Machine-learning estimates:

compound	symmetry	system	method	remark	formation energy with Fermi level at valence band top (charge +2) [eV]
Bi3O36Ta12Y	Cm, monoclinic	Hf_Ta, defect formation energy minimized over growth conditions	ML-r2SCAN with HSE06 band edges	further charges may be stable	0.3